# Output of a DFT surrogate for real and hypothetical materials (not first-principles results)

formula; theory; remark; predicted optical gap E_opt from Tauc extrapolation [eV]
amorphous silicon lanthanum oxynitride (La/(Si+La) = 0.35, N/(N+O) = 0.6); ML-r²SCAN with HSE06's shift; "a learned potential made the glass; this method failed a lab check"; 4.09
amorphous Nb0.57Ba0.25B0.18O1.945; ML-r²SCAN with HSE06's shift; "a learned potential made the glass; this method failed a lab check"; 4.45
amorphous Ga0.71P0.14Zn0.15O1.565; ML-r²SCAN with HSE06's shift; "a learned potential made the glass; this method failed a lab check"; 3.72
amorphous Si59Fe35Al6 oxide; ML-r²SCAN with HSE06's shift; "a learned potential made the glass; this method failed a lab check"; 4.62
amorphous Ta0.52Zr0.28Bi0.13Hf0.07O2.195; ML-r²SCAN with HSE06's shift; "a learned potential made the glass; this method failed a lab check"; 4.50
amorphous Hf0.78Zr0.11Al0.11O1.94; ML-r²SCAN with HSE06's shift; "a learned potential made the glass; this method failed a lab check"; 5.41
amorphous In0.15Se0.85; ML-r²SCAN with HSE06's shift; "a learned potential made the glass; this method failed a lab check"; 1.27
amorphous Zr85La15 oxynitride with 12% N; ML-r²SCAN with HSE06's shift; "a learned potential made the glass; this method failed a lab check"; 3.90
amorphous In0.43Sn0.29Sr0.28O1.505; ML-r²SCAN with HSE06's shift; "a learned potential made the glass; this method failed a lab check"; 2.58
amorphous Ta0.62Si0.26Zr0.12O2.31; ML-r²SCAN with HSE06's shift; "a learned potential made the glass; this method failed a lab check"; 4.89
amorphous Zr0.75Hf0.09Al0.08Ba0.08O1.88; ML-r²SCAN with HSE06's shift; "a learned potential made the glass; this method failed a lab check"; 5.21
amorphous Si81Mg12B7 oxynitride with 5% N; ML-r²SCAN with HSE06's shift; "a learned potential made the glass; this method failed a lab check"; 6.66
amorphous Si0.58Al0.28Ca0.14O1.72; ML-r²SCAN with HSE06's shift; "a learned potential made the glass; this method failed a lab check"; 6.71
amorphous Mo40In27Al26Ti7 oxide; ML-r²SCAN with HSE06's shift; "a learned potential made the glass; this method failed a lab check"; 3.96
amorphous Al41Fe27B18Si14 oxide; ML-r²SCAN with HSE06's shift; "a learned potential made the glass; this method failed a lab check"; 4.38
amorphous zirconium hafnium lanthanum oxynitride (Hf/(Zr+Hf+La) = 0.41, La/(Zr+Hf+La) = 0.09, N/(N+O) = 0.42); ML-r²SCAN with HSE06's shift; "a learned potential made the glass; this method failed a lab check"; 3.21
amorphous silicon aluminum zirconium oxynitride (Al/(Si+Al+Zr) = 0.34, Zr/(Si+Al+Zr) = 0.09, N/(N+O) = 0.37); ML-r²SCAN with HSE06's shift; "a learned potential made the glass; this method failed a lab check"; 4.14
amorphous barium zirconium oxynitride (Zr/(Ba+Zr) = 0.33, N/(N+O) = 0.41); ML-r²SCAN with HSE06's shift; "a learned potential made the glass; this method failed a lab check"; 2.78
amorphous Sn0.79In0.12Zn0.09Ox; ML-r²SCAN with HSE06's shift; "a learned potential made the glass; this method failed a lab check"; 2.14
amorphous Te0.41Ca0.37Al0.22O1.52; ML-r²SCAN with HSE06's shift; "a learned potential made the glass; this method failed a lab check"; 3.98
amorphous La0.52W0.25Ta0.23O2.105; ML-r²SCAN with HSE06's shift; "a learned potential made the glass; this method failed a lab check"; 4.54
amorphous Zn56Ga20Zr16Co8 oxide; ML-r²SCAN with HSE06's shift; "a learned potential made the glass; this method failed a lab check"; 3.43
amorphous Si0.58Ti0.2Ca0.13B0.09O1.825; ML-r²SCAN with HSE06's shift; "a learned potential made the glass; this method failed a lab check"; 4.69
amorphous Si84Ti16 oxynitride with 53% N; ML-r²SCAN with HSE06's shift; "a learned potential made the glass; this method failed a lab check"; 3.48
amorphous Hf0.8Ge0.11Ta0.09O2.04; ML-r²SCAN with HSE06's shift; "a learned potential made the glass; this method failed a lab check"; 5.16
amorphous Al0.62Si0.17B0.15P0.06O1.645; ML-r²SCAN with HSE06's shift; "a learned potential made the glass; this method failed a lab check"; 6.33
amorphous silicon boron oxynitride (B/(Si+B) = 0.06, N/(N+O) = 0.05); ML-r²SCAN with HSE06's shift; "a learned potential made the glass; this method failed a lab check"; 7.23
amorphous Hf64Ti32Nb4 oxide; ML-r²SCAN with HSE06's shift; "a learned potential made the glass; this method failed a lab check"; 4.25
Al2O3–ZrO2–HfO2–SiO2 glass (51.5 mol% Al2O3, 31.8 mol% ZrO2, 13.6 mol% HfO2, 3 mol% SiO2); ML-r²SCAN with HSE06's shift; "a learned potential made the glass; this method failed a lab check"; 5.58
amorphous Sr65Hf35 oxynitride with 44% N; ML-r²SCAN with HSE06's shift; "a learned potential made the glass; this method failed a lab check"; 2.95
amorphous P–Te (40 at.% P and 60 at.% Te); ML-r²SCAN with HSE06's shift; "a learned potential made the glass; this method failed a lab check"; 0.58
amorphous lanthanum silicon oxynitride (Si/(La+Si) = 0.12, N/(N+O) = 0.63); ML-r²SCAN with HSE06's shift; "a learned potential made the glass; this method failed a lab check"; 2.69